Estimates for ideal, clean interfaces

FeSe2(010) (Pnnm) with an AlF3(01-12) (R-3c) overlayer / ML-predicted r²SCAN+rVV10 / work of separation: 0.7 J/m²
Sc(0001) on top of BaO-terminated cubic perovskite-structured BaSnO3(001) / ML-predicted r²SCAN+rVV10 (remark: this method failed a lab check: a work of adhesion's change between two substrates) / work of separation: 1.5 J/m²
B6As(10-11) (R-3m) with a CoSn2(101) (I4/mcm) overlayer / ML-predicted r²SCAN+rVV10 (remark: this method failed a lab check: work of separation) / work of separation: 2.9 J/m²
Gd2BiO2(101) (I4/mmm) with a Ni3Ge(100) (Pm-3m) overlayer / ML-predicted r²SCAN+rVV10 / work of separation: 2.2 J/m²
BaO(100) (Fm-3m) with a Ta2B(001) (I4/mcm) overlayer / ML-predicted r²SCAN+rVV10 (remark: this method failed a lab check: work of separation) / work of separation: 1.4 J/m²
TiCoSb(110) (F-43m) with a SrHg(100) (Pm-3m) overlayer / ML-predicted r²SCAN+rVV10 (remark: this method failed a lab check: work of separation) / work of separation: 1.9 J/m²
Ta3N5(110) (Cmcm) with a CoPt(001) (P4/mmm) overlayer / ML-predicted r²SCAN+rVV10 (remark: this method failed a lab check: work of separation) / work of separation: 2.5 J/m²
RbLaS2(10-14) (R-3m) with an IrO2(100) (P4_2/mnm) overlayer / ML-predicted r²SCAN+rVV10 (remark: this method failed a lab check: work of separation) / work of separation: 1.4 J/m²
RuB2(001) (Pmmn) with a SrHg(110) (Pm-3m) overlayer / ML-predicted r²SCAN+rVV10 / work of separation: 2.2 J/m²
Na2Te(110) (Fm-3m) with a RuTe2(110) (Pa-3) overlayer / ML-predicted r²SCAN+rVV10 / work of separation: 0.5 J/m²
BaZnF4(010) (Cmc2_1) with a LuIr2(110) (Fd-3m) overlayer / ML-predicted r²SCAN+rVV10 (remark: this method failed a lab check: work of separation) / work of separation: 1.1 J/m²
P21/c MoO2(100) on Pnnm RuP2(001) / ML-predicted r²SCAN+rVV10 (remark: this method failed a lab check: work of separation) / work of separation: 2.2 J/m²